# Estimates from a network trained on simulations for possibly hypothetical materials

With ML-DFT (r2SCAN), we obtain for Y5ScZnGaAs in P-3m1 a Poisson ratio of 0.27. With ML-DFT (r2SCAN), we obtain for Ba4SrB3As6 in Im-3m, no. 229 a Poisson ratio of 0.29. Calculations on Mg2Zn28Ga5Ag10 in P4/mmm, no. 123 with ML-DFT (r2SCAN) yield a Poisson ratio of 0.35. Calculations on C9H7N3OSe in P-1 with ML-r²SCAN+rVV10 yield a Poisson ratio of 0.30. Calculations on Sc3Mg2Au2 in C2/m, no. 12 with ML-DFT (r2SCAN) yield a Poisson ratio of 0.32. Calculations on PtInCr4Se8 in P42cm with ML-DFT (r2SCAN) yield a Poisson ratio of 0.34. Calculations on CsCeS2 in R-3m, no. 166 with ML-r²SCAN+rVV10 yield a Poisson ratio of 0.26. With ML-DFT (r2SCAN), we obtain for Si9Sn9Ir7Rh7 in P3m1, no. 156 a Poisson ratio of 0.33.